A fitted model's guesses for known or invented materials (not first-principles results):

Task: estimate the ML-DFT (PBEsol) result for Y$_4$Be$_5$Si$_3$ in P2/m, no. 10.
Answer: bulk resistivity at room temperature 36.2 μΩ·cm

Q: What does ML-r2SCAN meta-GGA give for NdCdAlGeTe$_2$ in R$\bar{3}$m, no. 166 (remark: 4f levels left out)?
A: The estimated band gap E$_g$ is 0.29 eV.

Task: estimate the ML-r2SCAN with HSE06 band edges result for the Be self-interstitial in Y$_4$Sc$_2$BeHg$_2$Se$_{12}$ in Fd$\bar{3}$m, no. 227 (remark: further charges may be stable).
Answer: trap level E$_t$ − E$_v$ (1+/0) 1.05 eV

Q: What does ML-r2SCAN meta-GGA give for the dilute limit of Hf doping in face-centered cubic Al?
A: The heat of solution ΔH$_{sol}$ from the pure element is -1.09 eV.

Q: What does ML-r2SCAN meta-GGA give for CuNi$_2$Se$_3$ in P$\bar{3}$m1, no. 164?
A: The rigidity modulus is 32.1 GPa.

Task: estimate the ML-HSE06 + SOC result for AlGaN (Al fraction 0.25)/MgZnO (Mg fraction 0.1875), coherently strained to (0001)-oriented ZnO (remark: this method failed a lab check).
Answer: VBO (Al$_{0.25}$Ga$_{0.75}$N − Mg$_{0.1875}$Zn$_{0.8125}$O) 0.00 eV

Task: estimate the ML-r2SCAN+rVV10 result for Nd$_3$TlO in Pm$\bar{3}$m, no. 221.
Answer: rigidity modulus 47.1 GPa

Task: estimate the ML-HSE06 hybrid DFT result for Zn4HfN4 in C2/c.
Answer: ion-clamped dielectric constant 6.27

Q: What does ML-r2SCAN+rVV10 give for bilayer NiSSe (remark: this method failed a lab check)?
A: The separation energy per unit area is 0.467 J m-2.

Q: What does ML-r2SCAN+rVV10 give for Fm-3m VN(100) on I41/amd TiO2(101) (remark: this method failed a lab check)?
A: The work of separation per unit area is 1.03 J m-2.

Task: estimate the ML-r2SCAN with HSE06 band edges result for K-site Tm in K$_2$MgH$_4$ in I4/mmm, no. 139 (remark: further charges may be stable; 4f levels left out).
Answer: trap level E$_t$ − E$_v$ (1+/0) 3.85 eV

Task: estimate the ML-r2SCAN meta-GGA result for the (01$\bar{1}$5) face of Sm$_2$Ru$_3$Zn in R$\bar{3}$m, no. 166.
Answer: work function 3.44 eV